Output of a DFT surrogate for possibly hypothetical materials

Calculations on Ba4Y2AlInS10 (C2/c) with ML-r2SCAN+rVV10 (remark: without LO-TO splitting) yield a highest zone-center phonon of 474 cm⁻¹. Calculations on the (11-2) surface of Ti25Se16 (C2/m) with ML-r²SCAN yield a work function of 3.6 eV.